Values estimated by a neural network for known or invented materials (not simulated directly)

amorphous P0.9Zr0.1O2.45/GaN; ML-r2SCAN with hybrid band edges (remark: a learned potential made the glass; this method failed a lab check); ΔEc (barrier for electrons): 4.6 eV
UReIrSi (#216); ML-DFT-r2SCAN; estimated energy band gap: 0.0 eV
LaZn4/3C-SiC (110) interface; ML-DFT-r2SCAN; specific interface energy γi: 2.1 J/m2
Ag/GaN (000-1) interface; ML-DFT-r2SCAN; specific interface energy γi: 1.7 J/m2